Rough figures, taken from calculations and perturbed at random

HfO2 (P21/c), diffusing P interstitials in charge state +5, monoclinic
functional: approximate r2SCAN
migration energy (within the (1 0 0) plane): 2.14 eV